Predictions of a model fitted to DFT for possibly hypothetical materials (not calculations)

crystal & symmetry & functional & result \\
\hline
GeSi2 & R-3m & ML-r2SCAN, quasi-harmonic to first order & mean linear thermal expansion at 300 K by r2SCAN 3.9 10⁻⁶/K \\
MgBeSe2 & I-42d & ML-r2SCAN+rVV10, quasi-harmonic to first order & mean linear thermal expansion at 300 K by r2SCAN 6.7 10⁻⁶/K \\
Na15Mo2W2O20 & P1 & ML-DFT-r2SCAN & mean linear thermal expansion at 300 K 21.6 ppm/K \\
Tb7HfTiSb8 & C2/m & ML-r2SCAN+rVV10 & mean linear thermal expansion at 300 K 9.7 ppm/K \\
YPtVO6 & P2/c & ML-r2SCAN, quasi-harmonic to first order & mean linear thermal expansion at 300 K by r2SCAN 6.4 10⁻⁶/K \\
Pb2Lu2O7 & Fd-3m & ML-r2SCAN, quasi-harmonic to first order & mean linear thermal expansion at 300 K by r2SCAN 9.9 10⁻⁶/K \\
Ca2MoC2 & I4/mmm & ML-r2SCAN, quasi-harmonic to first order & mean linear thermal expansion at 300 K by r2SCAN 9.7 10⁻⁶/K \\
Ca2MnTi2O7 & P-421m & ML-r2SCAN+U & mean linear thermal expansion at 300 K 8.7 ppm/K \\
BiTiRh2 & Cmcm & ML-r2SCAN, quasi-harmonic to first order & mean linear thermal expansion at 300 K by r2SCAN 11.1 10⁻⁶/K \\
Na3YIn2S6 & C2/m & ML-DFT-r2SCAN & mean linear thermal expansion at 300 K 19.1 ppm/K \\
WFeSi & Pnma & ML-r2SCAN, quasi-harmonic to first order & mean linear thermal expansion at 300 K by r2SCAN 7.0 10⁻⁶/K \\
MgMnP & Pnma & ML-r2SCAN, quasi-harmonic to first order & mean linear thermal expansion at 300 K by r2SCAN 16.8 10⁻⁶/K \\
Hf3C & Pmmn & ML-r2SCAN, quasi-harmonic to first order & mean linear thermal expansion at 300 K by r2SCAN 5.8 10⁻⁶/K \\
Ni3Al2 & P4/mmm & ML-r2SCAN, quasi-harmonic to first order & mean linear thermal expansion at 300 K by r2SCAN 11.2 10⁻⁶/K \\
NiCu2Ti & P4/mmm & ML-r2SCAN, quasi-harmonic to first order & mean linear thermal expansion at 300 K by r2SCAN 12.1 10⁻⁶/K \\
LiBe4Cu3Si12As20 & Imm2 & ML-DFT-r2SCAN & mean linear thermal expansion at 300 K 6.5 ppm/K \\